{"formula": "amorphous Al62Ir27Lu11 oxide", "xc": "ML-r2SCAN+rVV10", "remark": "a learned potential made the glass", "formation energy [eV/atom]": -2.84}
{"formula": "MgB7", "sg": "Imma", "case": "Cd dopant on a B site (CdB)", "xc": "an ML model of the study of a defect (r2SCAN, against HSE06's band edges)", "remark": "further charges may be stable", "defect's formation energy in mid-gap, under the growth that favours it [eV]": 5.61}
{"formula": "amorphous Si25Sb20Ge18Te26S11", "xc": "ML-r2SCAN+D3", "remark": "a learned potential made the glass", "formation energy [eV/atom]": 0.00}
{"formula": "ScPd3 on InAlP2(110)", "xc": "ML-r2SCAN", "interface energy [J/m²]": 0.24}
{"formula": "AlGaN2(0001) with an yttrium monosulfide overlayer", "xc": "ML-r2SCAN", "interface energy [J/m²]": 0.51}
{"formula": "Na(H2SeO3)(HSeO3)", "sg": "Pc", "xc": "ML-r2SCAN", "static dielectric constant": 6.7}
{"formula": "lithium chloride (100)/Ca3VN3(100) junction", "xc": "ML-r2SCAN+rVV10 with HSE06 band edges", "valence offset (film less substrate) [eV]": -4.11}
{"formula": "Ca2LuScIn2O8", "sg": "I-42m", "xc": "ML-r2SCAN+U", "mean electron effective mass [m_e]": 0.41}
{"formula": "K4FeTe3", "sg": "P-6m2", "case": "Sb on Te's site, in the growth that favours it most", "xc": "ML-r2SCAN with HSE06 band edges", "remark": "further charges may be stable", "formation energy with Fermi level in mid gap [eV]": 0.92}
{"formula": "BiY3SiTe3", "sg": "C2/m", "xc": "ML-r2SCAN+rVV10", "shear modulus [GPa]": 30.7}
{"formula": "La3BiTe6", "sg": "Cmc21", "case": "(110) surface plane", "xc": "ML-r2SCAN", "surface energy [J/m2]": 0.33}
{"formula": "gallium borate (10-11)/arsenic triselenide (010) junction", "xc": "ML-r2SCAN+rVV10 with HSE06 band edges", "valence offset (film less substrate) [eV]": -3.03}
{"formula": "Au2MnIn2S5", "sg": "C2221", "case": "temperature: 300", "xc": "ML-r2SCAN", "mean lattice thermal conductivity with one isotope of each element at 300 K by the Boltzmann equation in r2SCAN [W/(m K)]": 1.07}
{"formula": "C8H6ClI", "sg": "P1", "xc": "ML-r2SCAN+rVV10", "mean electron effective mass [m_e]": 4.0}
{"formula": "cubic tantalum nitride (100) with a strontium titanate (100) overlayer", "xc": "ML-r2SCAN+rVV10", "remark": "this method failed a lab check", "work of separation [J/m²]": 2.13}
{"formula": "TaAl3 on InGaP2(001)", "xc": "ML-r2SCAN", "interface energy [J/m²]": 0.91}